Machine-learning estimates, not calculations

[ML-predicted r²SCAN+rVV10] film of Lu(10-10) on HfO2(011) (Pbca) (remark: this method failed a lab check: work of separation): work per unit area to separate the interface into two free surfaces = 2.73 J m-2
[ML-predicted r²SCAN+rVV10] Pm-3m Sc3InN(100) on Fm-3m ZrC(100): work per unit area to separate the interface into two free surfaces = 2.26 J m-2
[ML-predicted r²SCAN+rVV10] film of LaCu2(10-11) on Li2Te(111) (remark: this method failed a lab check: work of separation): work per unit area to separate the interface into two free surfaces = 0.8 J m-2
[ML-predicted r²SCAN+rVV10] I-42m Cu2ZnGeSe4(001) on P4/nmm WO3(001): work per unit area to separate the interface into two free surfaces = 0.54 J m-2
[ML-predicted r²SCAN+rVV10] film of V3S(110) on SrSn(111): work per unit area to separate the interface into two free surfaces = 1.34 J m-2
[ML-predicted r²SCAN+rVV10] P63/mmc TaS2(0001) on P63/mmc Pt2Si3(0001): work per unit area to separate the interface into two free surfaces = 1.38 J m-2
[ML-predicted r²SCAN+rVV10] film of MoP(0001) on KBrO3(11-20) (remark: this method failed a lab check: work of separation): work per unit area to separate the interface into two free surfaces = 5.23 J m-2
[ML-predicted r²SCAN+rVV10] film of Hf5Al3N(0001) on NiTe2(0001): work per unit area to separate the interface into two free surfaces = 2.27 J m-2
[ML-predicted r²SCAN+rVV10] P21/m MoTe2(001) on Im-3m Na(100): work per unit area to separate the interface into two free surfaces = 0.76 J m-2
[ML-predicted r²SCAN+rVV10] Imm2 Cu2GeTe3(101) on P63/mmc Mo2GaC(0001): work per unit area to separate the interface into two free surfaces = 2.92 J m-2
[ML-predicted r²SCAN+rVV10] film of CeO2(111) on RbO(011): work per unit area to separate the interface into two free surfaces = 0.44 J m-2
[ML-predicted r²SCAN+rVV10] P63/mmc PtSb(10-11) on Im-3m W(100): work per unit area to separate the interface into two free surfaces = 4.26 J m-2